Surrogate-model predictions for known or invented materials:

MgTa2B12 (Pnma) by ML-DFT (r2SCAN) (remark: without LO-TO splitting) => top zone-centre optical mode 1018 cm⁻¹
MnTl2S2O2 (I-4) by ML-r2SCAN+U (remark: without LO-TO splitting) => top zone-centre optical mode 577 cm⁻¹
InCrS3 (Pnma) by ML-DFT (r2SCAN) (remark: without LO-TO splitting) => top zone-centre optical mode 373 cm⁻¹
LiBiS2 (I41/amd) by ML-r2SCAN+rVV10 (remark: without LO-TO splitting) => top zone-centre optical mode 243 cm⁻¹
Ni7B4Pd4Rh (Pnma) by ML-DFT (r2SCAN) (remark: without LO-TO splitting) => top zone-centre optical mode 601 cm⁻¹
Ag2GeSeS2 (R-3m) by ML-r2SCANh (remark: without LO-TO splitting) => top zone-centre optical mode 349 cm⁻¹
Ti2Si4AgIr2 (P31m) by ML-DFT (r2SCAN) (remark: without LO-TO splitting) => top zone-centre optical mode 417 cm⁻¹
SrIn2O4 (P63) by ML-DFT (r2SCAN) (remark: without LO-TO splitting) => top zone-centre optical mode 667 cm⁻¹